Machine-learning estimates, not calculations

Within surrogate HSE06, substitutional S on the Si sublattice next to interstitial Li in 4H-SiC (remark: shallow levels aren't counted) is found to have a thermodynamic +2/+1 level above the valence band of 1.32 eV.
Within ML-predicted HSE06, a nearest-neighbor pair of a germanium vacancy and indium substituting for germanium in zinc-blende SiGe [F-43m] (an ordered alloy) is found to have a pair binding energy (In_Ge(-1) + v_Ge(-2) → In_Ge–v_Ge(-3)) of 0.12 eV.
Within ML-predicted HSE06, diffusing I interstitials with charge -1 in BN (hexagonal) is found to have a long-range migration barrier of 0.31 eV.
A single Mo atom replacing Ga adjacent to the S_O substitutional defect in β-Ga2O3 was studied in surrogate HSE06, where its binding energy (positive if they attract) (between neutral defects) equals 0.06 eV.
Ge on Si's site next to P on Si's site in beta-Si3N4 [P63/m] was studied in estimated HSE06, where its binding energy (positive if they attract) (Ge_Si(-2) + P_Si(-1) → Ge_Si–P_Si(-3)) equals -0.2 eV.
Y_Ca + V_Ca complex, q = -1 in CaF2 [Fm-3m] (fluorite-type) was studied in estimated r2SCAN, where its activation energy for migration equals 2.83 eV.
S migration by the interstitial mechanism in ZrO2 [P42/nmc] (tetragonal, charge +2) was studied in ML-r2SCAN, where its long-range migration barrier equals 1.3 eV.
Within surrogate HSE06, one P atom in place of a host N atom and the Se-on-O substitution on neighbouring sites in sinoite (Si2N2O) (remark: shallow levels aren't counted) is found to have a E(+2/+1) − E_VBM of 0.95 eV.
Within estimated HSE06, an interstitial Co atom directly beside the Co interstitial in c-Si is found to have a binding energy in the neutral charge state of 0.52 eV.
Within estimated HSE06, I on the O site next to a C interstitial in rutile TiO2 is found to have a binding energy (positive if they attract) (between neutral defects) of 0.54 eV.
Within surrogate HSE06, a nearest-neighbor pair of interstitial N and interstitial Cr in monoclinic HfO2 (remark: shallow levels aren't counted) is found to have a distance of the -3/-4 level below the conduction band of 0.04 eV.
The O-on-Sr substitution and C at a site normally held by O on neighbouring sites in tetragonal SrTiO3 was studied in ML-predicted HSE06, where its stabilization energy of the pair in C_O(+6) + O_Sr(+2) → C_O–O_Sr(+8) equals 1.14 eV.
A nearest-neighbor pair of Ti on the Mo site and Mn on the Mo site in molybdenite (MoS2) [P63/mmc] was studied in surrogate HSE06 (remark: shallow levels aren't counted), where its distance of the 0/-1 level below the conduction band equals 1.2 eV.
Zr migration by the interstitial mechanism in La2O3 [P-3m1] (hexagonal, charge +2) was studied in estimated r2SCAN, where its kinetic barrier to long-range diffusion equals 1.47 eV.
Vacancy-mediated Ba diffusion in ZnS [F-43m] (zinc-blende, on Zn's site, paired with a vacancy of Zn, charge -2) was studied in surrogate r2SCAN, where its rate-limiting migration barrier equals 2.01 eV.
Within ML-estimated HSE06, Hf on Ga's site next to N on Sb's site in zinc-blende GaSb (remark: shallow levels aren't counted) is found to have a +1/0 level relative to the VBM of 0.58 eV.
The nearest-neighbour pair of a single Sb atom replacing Sc and the Cu-on-Sc substitution in bixbyite Sc2O3 was studied in estimated HSE06 (remark: shallow levels aren't counted), where its E_C − ε(0/-2) equals 1.77 eV.
Within estimated HSE06, the Ge_Si-Zn_Si complex in alpha-quartz SiO2 is found to have an energy lowering upon pairing, Ge_Si(0) + Zn_Si(-2) → Ge_Si–Zn_Si(-2) of 0.06 eV.
Calcium replacing an indium atom paired with an extra, interstitial lithium atom in zinc-blende InP [F-43m] was studied in ML-estimated HSE06, where its reaction energy gain for Ca_In(-1) + Li_i(+1) → Ca_In–Li_i(0) equals 0.42 eV.
Within surrogate HSE06, an interstitial Cl atom as a nearest neighbour of Mg on the Al sublattice in alpha-Al2O3 [R-3c] (remark: shallow levels aren't counted) is found to have a charge transition level (+2/+1) below the conduction band minimum of 7.83 eV.
A complex of a W vacancy and a Na_i interstitial in 2H-WSe2 was studied in ML-estimated HSE06 (remark: shallow levels aren't counted), where its -1/-2 ionization level above the VBM equals 0.92 eV.
Within ML-predicted HSE06, the first-neighbour pair formed by Au occupying one C site and N on the C sublattice in diamond is found to have a binding energy (positive if they attract) (Au_C(-2) + N_C(0) → Au_C–N_C(-2)) of 4.35 eV.
K on Ga's site next to Mn on Ga's site in wurtzite GaN was studied in ML-HSE06 (remark: shallow levels aren't counted), where its energy of the 0/-1 transition above the valence band top equals 1.29 eV.
Within ML-predicted r2SCAN, vacancy-mediated N_Si (V_Si partner) in NiSi [Pnma] (orthorhombic) is found to have a migration barrier of 1.79 eV.